# Predictions of a model fitted to DFT for real and hypothetical materials (not first-principles results)

With ML-r2SCAN+rVV10, we obtain for amorphous 90.7SiO2-5.5P2O5-3.8K2O (mol%) (remark: a learned potential made the glass) a formation energy per atom of -2.88 eV/atom.